Estimates from a network trained on simulations for real and hypothetical materials (not first-principles results):

ML-r2SCAN run on crystalline CdNb/amorphous HfSiO4 (remark: a learned potential made the glass; this method failed a lab check) finished: EWF = 4.01 eV
ML-r2SCAN run on Hf3InTh2N4 [P63/mmc], (0001) surface finished: γ_surf = 1.58 J m⁻²
ML-r2SCAN run on CaNi4InSn2 [R-3m] finished: plasma frequency = 5.16 eV
ML-r2SCAN run on Cs3YAc2O6 [C2/m] finished: optical permittivity ε_opt = 3.78